Formula & Symmetry & System & Theory & Remark & Formation energy with Fermi level at valence band top (charge -1) [eV] \\
\hline
cubic In3AlSb4 & P-43m & C atom occupying a Sb lattice site, in the growth limit that most favours this defect & ML-r2SCAN+rVV10 with HSE06 band edges & further charges may be stable & 3.06 \\
monoclinic KAsSeS & Cc & vacant Se site, in the growth limit that most favours this defect & ML-r2SCAN with HSE06 band edges & further charges may be stable & 2.74 \\